Surrogate-model predictions

Q: What does ML-estimated r2SCAN+rVV10 give for Pnma TiB(001) on I4/mmm CaO2(001) (remark: this method failed a lab check: work of separation)?
A: The work per unit area to separate the interface into two free surfaces is 7.7 J m-2.

Q: What does ML-estimated r2SCAN+rVV10 give for a TaN(10-11) (P-62m)/tetragonal Mn2Au(110) stack?
A: The work per unit area to separate the interface into two free surfaces is 2.6 J m-2.

Q: What does ML-estimated r2SCAN+rVV10 give for a CsCl-type LiTl(100)/tetragonal HfSiS(001) stack?
A: The work per unit area to separate the interface into two free surfaces is 1.1 J m-2.

Task: estimate the ML-estimated r2SCAN+rVV10 result for C2/m NbTe2(10-1) on R-3m Ti5Al2C3(0001).
Answer: work per unit area to separate the interface into two free surfaces 2.2 J m-2